ML-r²SCAN+rVV10 gives Y3LaIn2 (P4mm) a stiffness matrix element C33 of 70 GPa. ML-r²SCAN+rVV10 with HSE06 band edges gives ZnTe(110)/ThS₂(011) a CBM of ZnTe relative to ThS₂ of 1.30 eV.